In place of calculations or measurements, all entries below give a machine-learned model's estimate of what the named method would yield. Some random noise has been added.

For TiAl (101) on Hf-terminated SrHfO3 (010) with a sheet density of 1.0e15 Al atoms per cm² where the two meet (remark: this method failed a lab check: a work of adhesion's change between two substrates), ML-estimated r2SCAN+rVV10 gives the work of separation as 1.20 J/m^2.
For an interface between Cr and Si (111) containing Al at an interstitial site (remark: an idealized interface), we find the ML-estimated r²SCAN segregation energy (best interface site versus semiconductor bulk, negative values favour pile-up) to be about -2.1 eV.
In this work, the binding energy (positive if they attract) (between neutral defects) for a gallium–lithium defect pair (GaGe–LiGe) in diamond-cubic germanium (#227) at the ML-estimated HSE level is about 0.7 eV.
Estimated complex binding energy (neutral defects, positive = bound) for Cl on O's site next to interstitial B in hexagonal La2O3 (P-3m1) (ML-estimated HSE): 1.14 eV.
The short answer is that the ML-estimated r²SCAN work of adhesion (energy per area to part the interface into relaxed surfaces, leaving the impurity where the energy is lower) for Ru (0001) on PbO (001) with a sheet density of 8.4e14 Si atoms per cm² where the two meet (remark: not checked against measurements) is 0.1 J/m^2.
We consider the Cr-Sc pair (Cr_i–Sc_Hf) in ordered Hf0.5Zr0.5O2 (No. 7, compositionally ordered alloy), for which the ML-estimated HSE binding energy (positive if they attract) (between neutral defects) is 5.3 eV.
The value we adopt for the ML-estimated r²SCAN segregation energy (minimum dopant energy over interface sites minus its energy within the semiconductor) of interstitial Ni where Sr5Ge3 meets SiGe (100) (remark: an idealized interface) is about -1.2 eV.
The ML-estimated HSE number for the binding energy (positive if they attract) (between neutral defects) of C on Mg's site next to interstitial H in MgO (Fm-3m) is 4.19 eV.
Going by ML-estimated HSE, the binding energy Eb (energy released on pairing) for neutral pair from neutral constituents for the Ru–Au complex (RuLa–AuAl) in rhombohedral LaAlO3 (R-3c) should be 1.0 eV.
The ML-estimated HSE result for the binding energy of the complex (neutral defects, > 0 is attractive) of Zn-site In adjacent to Se-site O in zinc monoselenide is 0.94 eV.
Evaluating the E_bind (positive = bound) for neutral defects for the V_N-P_B associate in h-BN (P6_3/mmc, hexagonal) with ML-estimated HSE gives 4.45 eV.
The ML-estimated HSE data give the binding energy (positive if they attract) (between neutral defects) for Cu incorporated on the Si sublattice neighboring H incorporated on the Ge sublattice in zinc-blende SiGe (alloy in an ordered configuration) as 1.28 eV.
If you need the binding energy E<sub>b</sub> (positive = bound) for neutral pair from neutral constituents for a Na–Li defect pair (Na<sub>W</sub>–Li<sub>i</sub>) in 2H-tungsten diselenide, ML-estimated HSE gives 1.4 eV.
